ML estimates:

We ran ML-r²SCAN + SOC on C₁₃H₁₇N₃IrS (P1̄, triclinic) and found that its linear spin-splitting coefficient of the conduction band is 0.000 eV Å.
When TaOCl₃ (P4̄2₁m, tetragonal) is calculated with ML-r²SCAN+rVV10, the C66 is 12 GPa.
We ran ML-r²SCAN on amorphous Fe92B5Zn3 (remark: a learned potential made the glass) and found that its average bond length is 2.57 Å.
When Zr4Sc8TaZn3 (P3) is calculated with ML-r²SCAN, the resistivity × MFP, worst axis is 44 ×10⁻¹⁶ Ω m².